Output of a DFT surrogate for possibly hypothetical materials (not simulated directly):

1. CuS2 (copper sulfide) (R-3m, no. 166): ML-r2SCAN modulus of elasticity in shear 28 GPa
2. WO (tungsten oxide) (P-6m2, no. 187): ML-PBEsol formation energy from the elements -1.0 eV atom⁻¹
3. Cr-Ru compound Cr2Ru5 (Cmmm, no. 65), (131)-oriented surface: ML-r2SCAN surface energy 2.5 J/m²
4. tetragonal PaAs2(101)/rhombohedral boron(10-11) stack, lattice match 3: ML-r²SCAN+rVV10 with HSE06 band edges (remark: this method failed a lab check) n-type Schottky barrier 1.5 eV
5. In0.125Ga0.875As0.1875Sb0.8125/InAlAs (In fraction 0.8125) heterojunction, pseudomorphic on In0.625Al0.375As(001): ML-HSE06 + spin-orbit coupling (remark: this method failed a lab check) ΔEc (In0.8125Al0.1875As relative to In0.125Ga0.875As0.1875Sb0.8125) -0.5 eV
6. Ag3VS4 (silver vanadium sulfide) (Pmn2_1, no. 31), As atom occupying a S lattice site (As_S): ML-r²SCAN with HSE06 band edges (remark: further charges may be stable) (0/−) CTL above the VBM 0.6 eV
7. CdAl2O2 (cadmium aluminum oxide) (P2_1/c, no. 14): ML-r2SCAN formation energy from the elements -2.2 eV atom⁻¹
8. AcMg2Ga2 (I4/mmm): ML-PBEsol modulus of elasticity in shear 41 GPa
9. P42/ncm AuI(001) on I4/mmm Sr4P2O(001): ML-r²SCAN+rVV10 (remark: this method failed a lab check) work per unit area to separate the interface into two free surfaces 0.5 J/m²
10. interface between crystalline W3TaC4 and alumina, with 2 O/nm² at the interface: ML-r2SCAN (remark: a learned potential made the glass; this method failed a lab check) eWF 5.0 eV
11. ordered MgBiTeI1.5Cl1.5 (C2/m, no. 12): ML-r²SCAN+rVV10 ε(0) 16
12. orthorhombic LaAsTe(001) deposited on trigonal praseodymium(III) oxide (0001), lattice match 3: ML-r²SCAN+rVV10 with HSE06 band edges (remark: 4f levels left out) ΔEv (LaAsTe relative to Pr2O3) 3.1 eV
13. Ti5Co6Al (P-4c2): ML-r2SCAN modulus of elasticity in shear 99 GPa
14. amorphous Ni33Fe25Co32B10: ML-r2SCAN (remark: a learned potential made the glass) formation energy per atom 0.0 eV atom⁻¹
15. PrTm3S6 (praseodymium thulium sulfide) (P2_1/m, no. 11): ML-r2SCAN ε(0) 15
16. TcFe4 (Fmmm): ML-r2SCAN compression modulus 191 GPa
17. FeCoGe2 (iron cobalt germanide) (Pmmm, no. 47), (001)-oriented surface: ML-PBEsol work function φ 4.8 eV
18. CsBe2TiF8 (cesium beryllium titanium fluoride) (P-1, no. 2): ML-HSE06 predicted band gap 3.6 eV
19. BaAl2(P2O7)2 (P-1, no. 2), Ba monovacancy (V_Ba), in the growth environment that most promotes this defect: ML-r²SCAN with HSE06 band edges (remark: further charges may be stable) E_form (EF at midgap) -0.3 eV
20. Au3Al on amorphous Al2O3 with 2 O/nm² between them: ML-r2SCAN (remark: a learned potential made the glass) unrelaxed interfacial separation energy per unit area 2.5 J/m²
21. Gd5Si3 in contact with gallium nitride (000-1): ML-r²SCAN with HSE06 band edges (remark: this method failed a lab check; 4f levels left out) n-type Schottky barrier 0.7 eV
22. trigonal BaMg2P2(10-11) deposited on B3 beryllium telluride (110): ML-r²SCAN+rVV10 with HSE06 band edges ΔEv (BaMg2P2 relative to BeTe) 0.5 eV
23. CsTlMgF6 (cesium thallium magnesium fluoride) (Imma, no. 74): ML-r2SCAN hole mass 5 m_0
24. a-Y0.4Hf0.4Al0.2Ox: ML-r²SCAN+rVV10 (remark: a learned potential made the glass) volumetric mass density 6.7 g cm⁻³
25. Na12SrLi32CaP16 (P-1): ML-HSE06 predicted band gap 2.0 eV
26. KNbO3 (potassium niobium oxide) (Amm2, no. 38): ML-r2SCAN electronic part of the relative permittivity (εel) 4.8
27. antimony(0001)/B-terminated aluminum diboride (0001) interface: ML-r²SCAN+rVV10 (remark: this method failed a lab check) reversible work per unit area to separate the interface into two free surfaces 0.7 J/m²
28. a-Al0.48Nb0.32Hf0.2Ox: ML-r²SCAN with HSE06's shift (remark: a learned potential made the glass; this method failed a lab check) predicted Tauc bandgap Eg 4.4 eV
29. Ti13Tc3Pt16N6 (titanium technetium platinum nitride) (Pm-3m, no. 221), (210)-oriented surface: ML-r2SCAN surface energy 2.4 J/m²
30. CaPtGa2O5 (calcium platinum gallium oxide) (Pccn, no. 56): ML-HSE06 predicted band gap 2.7 eV
31. cubic aluminum arsenide (110) deposited on tetragonal tin dioxide (110): ML-r²SCAN+rVV10 with HSE06 band edges ΔEv (AlAs relative to SnO2) 2.5 eV
32. amorphous Sb12Se88: ML-r²SCAN+rVV10 (remark: a learned potential made the glass) volumetric mass density 4.5 g cm⁻³